## Mg-Zn-Bi compound Mg3ZnBi in P21/m
ML-DFT (r2SCAN) results
bare plasma frequency ωpl: 4.3 eV

## Ga2PdFe5 in Pbam
ML-DFT (r2SCAN) results
bare plasma frequency ωpl: 4.5 eV

## Sc2Si2NiSbRh9 in C2
ML-DFT (r2SCAN) results
bare plasma frequency ωpl: 2.3 eV

## Ta3Cr3Ga4Co2Ru5W3 in P-62m
ML-DFT (r2SCAN) results
bare plasma frequency ωpl: 2.0 eV

## Zr-Au-Al compound Zr2AuAl3 in R-3m
ML-DFT (r2SCAN) results
bare plasma frequency ωpl: 3.3 eV

## magnesium nickel gallium germanide (Mg3NiGa3Ge2) in P-62m
ML-DFT (r2SCAN) results
bare plasma frequency ωpl: 4.6 eV

## EuAgTiO4 in Pbcm
ML-DFT (r2SCAN) results
bare plasma frequency ωpl: 0.4 eV

## Sn4GeTe2Se in P2/m
ML-r2SCAN+rVV10 results
bare plasma frequency ωpl: 4.6 eV